Approximate values from a learned model (not calculations):

Calculations on orthorhombic IrO3Sr2 in Immm, orthorhombic with ML-DFT-PBEsol yield a bulk modulus K of 131 GPa. Calculations on the (111) facet of orthorhombic BeCaO2 in Fmmm, orthorhombic with ML-DFT (r2SCAN) yield an ionisation energy of 5.00 eV. Calculations on VPd3 on top of InAlAs2(001) with ML-r2SCAN with HSE06 band edges (remark: this method failed a lab check) yield an electron Schottky barrier of 0.64 eV. With ML-r2SCAN+rVV10 with HSE06 band edges, we obtain for F-43m ScNiBi(110) on P42/nmc Zn3P2(001) a valence band step from Zn3P2 to ScNiBi of 0.54 eV. Calculations on the (10-10) surface of Ta2Fe3Ga in P63/mmc with ML-DFT (r2SCAN) yield a specific surface energy of 2.65 J m⁻². Calculations on WRh3 on top of α-Ga2O3(0001) with ML-r2SCAN with HSE06 band edges (remark: this method failed a lab check) yield an electron Schottky barrier of 1.27 eV. With ML-hybrid DFT (HSE06), we obtain for tetragonal barium gallate (BaGa2O4) in I41/amd, tetragonal a predicted energy band gap of 4.77 eV. With ML-hybrid DFT (HSE06), we obtain for K2ThBr6 in F-43m a predicted energy band gap of 5.18 eV. Calculations on the (104) facet of tetragonal Fe7Rh3 in P4/mmm, tetragonal with ML-RPBE yield an E_ads(O) from RPBE of -0.66 eV. Calculations on amorphous Ge5Te95 with ML-r2SCAN+rVV10 (remark: a learned potential made the glass) yield a mass density of 5.69 g/cc. With ML-DFT (r2SCAN), we obtain for monoclinic Mg5O14Te2VZr2 in Cc, monoclinic a bulk modulus K of 112 GPa. With ML-hybrid DFT (HSE06), we obtain for monoclinic Ba2O10Sr5Zn3 in P21/m, monoclinic an effective mass of a hole (m*h) of 3.01 m_e.